Estimates, from a fitted model

Columns: ML-estimated volume modulus [GPa]; ML-estimated heat of formation [eV/at.]; ML-estimated melting temperature [K]; ML-estimated linear thermal expansion coefficient [×10⁻⁶ K⁻¹]; ML-estimated Debye temperature [K]
Mg0.392Ni0.098Fe0.483Eu0.027O, 154 -2.13 1840 10.7 563
HfFe4Ge12, 126 -0.16 1183 14.0 401
HfTaInO, 176 -1.34 2019 8.7 266
BaTl2O4, 111 -1.50 1385 11.9 248
CuMn1.6745P0.2955, 105 -0.13 1259 16.4 369
Eu0.85Ce0.15Sn, 43.1 -0.81 1438 18.1 190
Ba0.92Ni4Sb6.06Sn5.94, 86 -0.33 1072 13.2 267
YNi2Ge2, 121 -0.70 1676 13.1 349
Ho2MgRuO6, 167 -2.95 1957 8.7 453
Ca2.99Mg0.01Fe1.98Al0.02Si3O12, 156 -2.99 1820 6.8 726
cubic TiFeGe [F-43m, cubic], 154 -0.54 1639 11.7 445
Na(FeAs3)4, 114 -0.25 1214 12.9 391
BiBr2.25Cl0.75, 15.8 -0.79 525 28.6 121
Ni(AlH4)2, 34.2 -0.02 634 14.5 531
HoRe3H6O15, 31.5 -1.67 755 20.5 265
K2C0.92Se0.08O3, 31.2 -1.95 986 32.1 311